crystalline W3AlN4 on amorphous HfO2; ML-r²SCAN (remark: a learned potential made the glass; this method failed a lab check); effective work function: 4.2 eV